Within ML-r2SCAN meta-GGA, the (001) facet of orthorhombic ZrPt3O6 in Cmmm, no. 65 is found to have a surface energy of 1.40 J/m2.
Within ML-r2SCAN meta-GGA, the (0001) facet of rhombohedral chrome carbide (Cr3C2) in R-3c, no. 167 is found to have a surface energy of 2.50 J/m2.
The (100) facet of cubic LiAl5Se8 in F-43m, no. 216 was studied in ML-r2SCAN meta-GGA, where its surface energy equals 0.33 J/m2.
Within ML-r2SCAN meta-GGA, the (11-20) facet of rhombohedral potassium calcium iodide (KCaI3) in R3c, no. 161 is found to have a surface energy of 0.20 J/m2.
Within ML-r²SCAN+rVV10, the (11-23) facet of rhombohedral ScInTe3 in R3c, no. 161 is found to have a surface energy of 0.49 J/m2.
The (11-23) surface of Ti2AlB6 in R-3m was studied in ML-r2SCAN meta-GGA, where its surface energy equals 2.42 J/m2.
Within ML-r²SCAN+rVV10, the (001) surface of Ag2Rh2TiS6 in C2/m is found to have a surface energy of 0.62 J/m2.
Within ML-r²SCAN+rVV10, the (11-21) facet of hexagonal BaTa2 in P-6m2, no. 187 is found to have a surface energy of 0.69 J/m2.
Within ML-r2SCAN meta-GGA, the (110) surface of CrNbP in Pnma is found to have a surface energy of 2.12 J/m2.
Within ML-r²SCAN+rVV10, the (10-1) facet of monoclinic Cs2Sb3Po6 in C2/m, no. 12 is found to have a surface energy of 0.25 J/m2.
Within ML-r2SCAN meta-GGA, the (120) facet of tetragonal InAl4Sb5 in I-4, no. 82 is found to have a surface energy of 0.62 J/m2.
The (010) facet of orthorhombic SrLaAuSn3 in Fmmm, no. 69 was studied in ML-r2SCAN meta-GGA, where its surface energy equals 0.71 J/m2.